# Learned estimates of DFT results

| Compound | Symmetry | System | Theory | Phonon thermal conductivity of the isotopically pure crystal [W m-1 K-1] |
|---|---|---|---|---|
| MgZnS$_2$ (magnesium zinc sulfide) | #8 | at 300 K | ML-r2SCAN | 15.0 |
| Ta$_{18}$P$_2$AuI$_{17}$Cl$_{34}$ | #5 | at 300 K | ML-r2SCAN+U+rVV10 | 1.03 |